Machine-learning estimates, not calculations

estimated HSE06 hybrid DFT predicts that Zr(Al)-Cᵢ in wurtzite AlN (P6₃mc) has a pairing energy for Zr(Al)[+1] + Cᵢ[-2] ⇌ (Zr(Al)–Cᵢ)[-1] (> 0 is attractive) of 2.47 eV.
ML-HSE06 hybrid DFT gives As(Si)-S(C) in 4H-SiC a pairing energy for neutral pair from neutral constituents (> 0 is attractive) of 1.05 eV.
ML-HSE06 hybrid DFT predicts that Zr(Hf)-Hfᵢ in HfO₂ (Pca2₁) has a pairing energy for neutral pair from neutral constituents (> 0 is attractive) of 0.27 eV.
ML-HSE06 hybrid DFT predicts that Be(Al)-N(O) in α-Al₂O₃ (R3̄c) has a pairing energy for Be(Al)[0] + N(O)[+1] ⇌ (Be(Al)–N(O))[+1] (> 0 is attractive) of 2.01 eV.
estimated HSE06 hybrid DFT gives Cuᵢ-Mnᵢ in Si-I a pairing energy for neutral pair from neutral constituents (> 0 is attractive) of 0.87 eV.
estimated HSE06 hybrid DFT predicts that Be(Si)-Cᵢ in α-quartz SiO₂ has a pairing energy for Be(Si)[-2] + Cᵢ[+1] ⇌ (Be(Si)–Cᵢ)[-1] (> 0 is attractive) of 3.74 eV.